Surrogate-model predictions

formula; method; remark; work of separation [J/m²]
fcc gold(110) on top of orthorhombic silver(III) oxide (110); ML-predicted r2SCAN+rVV10; this method failed a lab check: work of separation; 2.24
hexagonal BaAg5(11-21) on top of α-B6O(01-12); ML-predicted r2SCAN+rVV10; this method failed a lab check: work of separation; 2.39
Fm-3m Be2C(111) on Pna21 CdP2(100); ML-predicted r2SCAN+rVV10; -; 0.65
cubic lanthanum antimonide (100) on top of tetragonal tin(110); ML-predicted r2SCAN+rVV10; -; 0.95
R-3m MoB2(10-14) on P4/mmm TiAl(001); ML-predicted r2SCAN+rVV10; -; 5.53
L12 NbIr3(100) on top of cubic yttrium dodecaboride (111); ML-predicted r2SCAN+rVV10; -; 5.89
orthorhombic La2TiO5(001) on top of antifluorite magnesium silicide (111); ML-predicted r2SCAN+rVV10; -; 1.43
cubic cesium lead bromide (100) on top of tetragonal BaHfN2(001); ML-predicted r2SCAN+rVV10; -; 0.79
Im-3m Fe(110) on P21/c TaON(11-1); ML-predicted r2SCAN+rVV10; this method failed a lab check: work of separation; 2.39
I41/amd Mo2N(001) on Pnma SrZrO3(010); ML-predicted r2SCAN+rVV10; this method failed a lab check: work of separation; 2.48
cerium(001)/molybdenum monoboride (110) stack; ML-predicted r2SCAN+rVV10; this method has passed no lab check, and failed one on pairs that react; 3.29
cubic strontium zirconate (100) on top of perovskite potassium magnesium hydride (100); ML-predicted r2SCAN+rVV10; -; 0.86
orthorhombic palladium monogermanide (101) on top of orthorhombic platinum silicide (100); ML-predicted r2SCAN+rVV10; -; 2.48
bcc tungsten(110) on top of tetragonal CsAgO(110); ML-predicted r2SCAN+rVV10; this method failed a lab check: work of separation; 0.72
tungsten(110)/calcium titanate (001) stack; ML-predicted r2SCAN+rVV10; this method failed a lab check: a work of adhesion's change between two substrates; 1.9
orthorhombic FeAl6(001) on top of rhombohedral scandium chloride (0001); ML-predicted r2SCAN+rVV10; this method failed a lab check: work of separation; 0.29
Pbcn Mo2C(010) on P3121 AlAsO4(01-12); ML-predicted r2SCAN+rVV10; this method failed a lab check: work of separation; 2.58
cubic scandium arsenide (100) on top of spinel magnesium scandium sulfide (100); ML-predicted r2SCAN+rVV10; this method failed a lab check: work of separation; 0.82
fcc gold(110) on top of cubic silver bromide (100); ML-predicted r2SCAN+rVV10; this method failed a lab check: work of separation; 1.19
tetragonal manganese aluminum (001) on top of tetragonal TiAlN2(110) [rock salt (100)]; ML-predicted r2SCAN+rVV10; -; 2.27
trigonal Ti6O(10-10) on top of C15 HfMo2(111); ML-predicted r2SCAN+rVV10; -; 5.18
aluminum(001)/nickel germanide (011) stack; ML-predicted r2SCAN+rVV10; this method has passed no lab check, and failed one on pairs that react; 2.04
Im-3m Ir3Ge7(100) on Pm-3m ScPt3(100); ML-predicted r2SCAN+rVV10; -; 3.41
Fm-3m ScSb(100) on Fd-3m NdPt2(100); ML-predicted r2SCAN+rVV10; -; 1.97